formula; space group; functional; E_f [eV atom⁻¹]
Zr8Sn8AsC3; P-3m1; ML-r²SCAN+rVV10; -0.68
Co3SnCl10; Fdd2; ML-r²SCAN+U+rVV10; -1.00
monoclinic RbPaNb2O8; Cm; ML-r²SCAN+rVV10; -3.15
Ca3Ce2Zn20Ga8Co4; Pnnm; ML-DFT-r2SCAN; -0.30
PbSnW2O8; C2; ML-DFT-r2SCAN; -2.03
tetragonal BaNi4Ca8; I4/mmm; ML-DFT-r2SCAN; 0.01
tetragonal MgSi3Al3; P-4m2; ML-DFT-r2SCAN; 0.09
monoclinic Mo3Se2O15; Cc; ML-DFT-r2SCAN; -1.35
hexagonal Ge2Ta4N3; P-6m2; ML-DFT-PBEsol; -0.82
orthorhombic CrNiAu; Cmcm; ML-DFT-r2SCAN; 0.01
tetragonal La5IrSi2; I4/mmm; ML-BEEF-vdW; -0.56
monoclinic GeH; C2/m; ML-r²SCAN+rVV10; 0.05
tetragonal ZnAl2GeAs4; I-42m; ML-DFT-r2SCAN; -0.42
trigonal KSc12Hf6C8H7Cl6; P31m; ML-DFT-r2SCAN; -1.17
LaTl13Se21; P1; ML-r²SCAN+rVV10; -0.41
orthorhombic YSc2S4; Cmcm; ML-DFT-r2SCAN; -2.26